crystal & space group & functional & phonon contribution to the Helmholtz free energy (T = 1000 K) [meV atom⁻¹] \\
\hline
F$_{2}$Na$_{2}$O$_{9}$Pb$_{3}$Sn$_{3}$ & P6$_{3}$/mmc, no. 194 & ML-r2SCAN+rVV10 & -301 \\
half-Heusler AsCoZr & - & ML-DFT-r2SCAN & -332 \\